Machine-learning estimates, not calculations

When Ta on Sn's site next to interstitial Na in rutile SnO2 (space group P42/mnm) is calculated with surrogate hybrid DFT (HSE06), the E$_{b}$ for p-type limit, E$_{F}$ = E$_{v}$ (positive means attraction) is -0.28 eV.

We ran ML-hybrid DFT (HSE06) on the Sn–F complex (Sn$_{\mathrm{Ga}}$–F$_{\mathrm{i}}$) in monoclinic Ga$_{2}$O$_{3}$ and found that its E$_{b}$ for n-type limit, E$_{F}$ = E$_{c}$ (positive means attraction) is 0.63 eV.

We ran surrogate hybrid DFT (HSE06) on Ge on Zn's site next to O on Te's site in ZnTe (space group F-43m) and found that its E$_{b}$ for p-type limit, E$_{F}$ = E$_{v}$ (positive means attraction) is 0.09 eV.

When Ca on Zn's site next to a vacancy of Zn in InGaZnO4 (space group P2/m) (an ordered alloy) is calculated with ML-predicted hybrid DFT (HSE06), the E$_{b}$ for (Ca$_{\mathrm{Zn}}$-V$_{\mathrm{Zn}}$)$^{•}$ from Ca$_{\mathrm{Zn}}^{×}$ + V$_{\mathrm{Zn}}^{•}$ (positive means attraction) is 0.4 eV.

When the Re–W complex (Re$_{\mathrm{La}}$–W$_{\mathrm{La}}$) in hexagonal La$_{2}$O$_{3}$ is calculated with ML-hybrid DFT (HSE06), the E$_{b}$ for (Re$_{\mathrm{La}}$-W$_{\mathrm{La}}$)′ from Re$_{\mathrm{La}}$′ + W$_{\mathrm{La}}^{×}$ (positive means attraction) is 1.44 eV.

We ran surrogate hybrid DFT (HSE06) on Sb on W's site next to Ta on W's site in 2H-WS2 (space group P63/mmc) and found that its E$_{b}$ for (Sb$_{\mathrm{W}}$-Ta$_{\mathrm{W}}$)′′ from Sb$_{\mathrm{W}}$′ + Ta$_{\mathrm{W}}$′ (positive means attraction) is -0.55 eV.

We ran ML-predicted hybrid DFT (HSE06) on the Nb–Ta complex (Nb$_{\mathrm{Zr}}$–Ta$_{\mathrm{Zr}}$) in monoclinic ZrO$_{2}$ and found that its E$_{b}$ for neutral pair from neutral constituents (positive means attraction) is 0.39 eV.

We ran ML-hybrid DFT (HSE06) on the Ca–Li complex (Ca$_{\mathrm{Cd}}$–Li$_{\mathrm{Cd}}$) in zincblende CdTe and found that its E$_{b}$ for (Ca$_{\mathrm{Cd}}$-Li$_{\mathrm{Cd}}$)′ from Ca$_{\mathrm{Cd}}^{×}$ + Li$_{\mathrm{Cd}}$′ (positive means attraction) is 0.02 eV.

We ran ML-hybrid DFT (HSE06) on the Lu–vacancy complex (Lu$_{\mathrm{Hf}}$–V$_{\mathrm{O}}$) in polar orthorhombic HfO$_{2}$ (space group Pca2$_{1}$, No. 29) and found that its E$_{b}$ for (Lu$_{\mathrm{Hf}}$-V$_{\mathrm{O}}$)′ from Lu$_{\mathrm{Hf}}$′ + V$_{\mathrm{O}}^{×}$ (positive means attraction) is 0.03 eV.

When the Fe–Se complex (Fe$_{\mathrm{Si}}$–Se$_{\mathrm{O}}$) in α-quartz SiO$_{2}$ is calculated with estimated hybrid DFT (HSE06), the E$_{b}$ for (Fe$_{\mathrm{Si}}$-Se$_{\mathrm{O}}$)$^{•••}$ from Fe$_{\mathrm{Si}}^{•}$ + Se$_{\mathrm{O}}^{••}$ (positive means attraction) is 2.24 eV.

When Lu on Ga's site next to Sc on Ga's site in wurtzite GaN (space group P63mc) is calculated with ML-predicted hybrid DFT (HSE06), the E$_{b}$ for p-type limit, E$_{F}$ = E$_{v}$ (positive means attraction) is -0.01 eV.

We ran surrogate hybrid DFT (HSE06) on the O–Sn complex (O$_{\mathrm{P}}$–Sn$_{\mathrm{Ga}}$) in zincblende GaP and found that its E$_{b}$ for (O$_{\mathrm{P}}$-Sn$_{\mathrm{Ga}}$)$^{••}$ from O$_{\mathrm{P}}^{•}$ + Sn$_{\mathrm{Ga}}^{•}$ (positive means attraction) is -0.38 eV.